Estimates for ideal, clean interfaces

{"compound": "I41/amd Sn(110) on Fm-3m LaH2(110)", "method": "surrogate r²SCAN+rVV10", "interfacial work of separation [J m⁻²]": 1.4}
{"compound": "P-4m2 InGaSb2(112) [zincblende (110)] on Fm-3m Mg2Ge(110)", "method": "surrogate r²SCAN+rVV10", "interfacial work of separation [J m⁻²]": 1.4}
{"compound": "CuTe (001) [Pmmn] covered by PtCoO2 (0001) [R-3m]", "method": "surrogate r²SCAN+rVV10", "interfacial work of separation [J m⁻²]": 2.6}
{"compound": "Li (111) [Im-3m] covered by Ga (111) [Cmce]", "method": "surrogate r²SCAN+rVV10", "interfacial work of separation [J m⁻²]": 1.9}
{"compound": "interface between Rh (111) and Ti-ended Ti3AlC2 (0001) (312 MAX type)", "method": "surrogate r²SCAN+rVV10", "remark": "this method has passed no lab check, and failed one on pairs that react", "interfacial work of separation [J m⁻²]": 6}
{"compound": "P63/mmc Tc(10-10) on Pnma YScO3(001)", "method": "surrogate r²SCAN+rVV10", "remark": "this method failed a lab check: work of separation", "interfacial work of separation [J m⁻²]": 1.9}
{"compound": "interface between Y (0001) and NbB (010) (CrB type)", "method": "surrogate r²SCAN+rVV10", "remark": "this method has passed no lab check, and failed one on pairs that react", "interfacial work of separation [J m⁻²]": 3.4}
{"compound": "Ni3S2 (21-31) [R32] covered by MgAu (111) [Pm-3m]", "method": "surrogate r²SCAN+rVV10", "interfacial work of separation [J m⁻²]": 1.4}
{"compound": "GeTe (11-20) [R3m] covered by MgTe2O5 (001) [Pbcn]", "method": "surrogate r²SCAN+rVV10", "interfacial work of separation [J m⁻²]": 0.3}
{"compound": "LiRhO2 (0001) [R-3m] covered by KPrTe2 (0001) [R-3m]", "method": "surrogate r²SCAN+rVV10", "interfacial work of separation [J m⁻²]": 0.9}
{"compound": "Pm-3m ZrRh3(100) on F-43m GaAs(110)", "method": "surrogate r²SCAN+rVV10", "remark": "this method failed a lab check: work of separation", "interfacial work of separation [J m⁻²]": 3.2}
{"compound": "MoO2 (100) [P42/mnm] covered by Pd2Si (10-10) [P-62m]", "method": "surrogate r²SCAN+rVV10", "interfacial work of separation [J m⁻²]": 1.3}
{"compound": "Im-3m Ta(110) on Pm-3m RbCaF3(100)", "method": "surrogate r²SCAN+rVV10", "remark": "this method failed a lab check: work of separation", "interfacial work of separation [J m⁻²]": 0.8}
{"compound": "CuBS2 (101) [I-42d] covered by InBO3 (10-11) [R-3c]", "method": "surrogate r²SCAN+rVV10", "interfacial work of separation [J m⁻²]": 1.2}
{"compound": "Pbam Ru5Si3(110) on I-42d CdGeAs2(110)", "method": "surrogate r²SCAN+rVV10", "remark": "this method failed a lab check: work of separation", "interfacial work of separation [J m⁻²]": 2.6}
{"compound": "InGaAs2 (100) [P-4m2] [zincblende (110)] covered by W (100) [Pm-3n]", "method": "surrogate r²SCAN+rVV10", "remark": "this method failed a lab check: work of separation", "interfacial work of separation [J m⁻²]": 2.9}
{"compound": "TiSb2 (101) [I4/mcm] covered by Cu3Sn (001) [Pmmn]", "method": "surrogate r²SCAN+rVV10", "interfacial work of separation [J m⁻²]": 1.4}
{"compound": "Hf5Ge3 (10-10) [P63/mcm] covered by LaRh2 (100) [Fd-3m]", "method": "surrogate r²SCAN+rVV10", "interfacial work of separation [J m⁻²]": 3.8}
{"compound": "Fm-3m ScB12(110) on Cmcm ScGe(001)", "method": "surrogate r²SCAN+rVV10", "interfacial work of separation [J m⁻²]": 2.8}
{"compound": "Cu2CdSiTe4 (103) [I-42m] covered by Nb2AlC (0001) [P63/mmc]", "method": "surrogate r²SCAN+rVV10", "remark": "this method failed a lab check: work of separation", "interfacial work of separation [J m⁻²]": 3}
{"compound": "WN (0001) [P-6m2] covered by W (111) [Pm-3n]", "method": "surrogate r²SCAN+rVV10", "interfacial work of separation [J m⁻²]": 6.7}
{"compound": "Fm-3m Al(100) on P6222 NbSi2(0001)", "method": "surrogate r²SCAN+rVV10", "interfacial work of separation [J m⁻²]": 2.8}
{"compound": "P2/c ZnWO4(110) on I4/mmm RbAgO(110)", "method": "surrogate r²SCAN+rVV10", "interfacial work of separation [J m⁻²]": 0.8}
{"compound": "La (0001) [P63/mmc] covered by Cr3C2 (001) [Pnma]", "method": "surrogate r²SCAN+rVV10", "interfacial work of separation [J m⁻²]": 3.1}
{"compound": "LaSb (100) [Fm-3m] covered by TiH2 (101) [I4/mmm]", "method": "surrogate r²SCAN+rVV10", "interfacial work of separation [J m⁻²]": 1.2}
{"compound": "Fm-3m TiN(100) on Fm-3m RbH(100)", "method": "surrogate r²SCAN+rVV10", "remark": "this method failed a lab check: work of separation", "interfacial work of separation [J m⁻²]": 0.5}
{"compound": "RbTmO2 (0001) [R-3m] covered by Ba2ZrO4 (110) [I4/mmm]", "method": "surrogate r²SCAN+rVV10", "interfacial work of separation [J m⁻²]": 0.2}
{"compound": "interface between Rh (001) and TiSi2 (111) (C54 structure)", "method": "surrogate r²SCAN+rVV10", "remark": "this method has passed no lab check, and failed one on pairs that react", "interfacial work of separation [J m⁻²]": 5.3}
{"compound": "LuS (100) [Fm-3m] covered by Ir2Si (010) [Pnma]", "method": "surrogate r²SCAN+rVV10", "interfacial work of separation [J m⁻²]": 3.1}
{"compound": "Pnma HfSi(001) on Pnma PtSi(011)", "method": "surrogate r²SCAN+rVV10", "interfacial work of separation [J m⁻²]": 2.3}
{"compound": "Pmmn Cu3Sn(001) on P-3m1 ZrTe2(0001)", "method": "surrogate r²SCAN+rVV10", "interfacial work of separation [J m⁻²]": 0.5}
{"compound": "LaYO3 (001) [Pnma] covered by BiSe2 (100) [C2/m]", "method": "surrogate r²SCAN+rVV10", "interfacial work of separation [J m⁻²]": 1.2}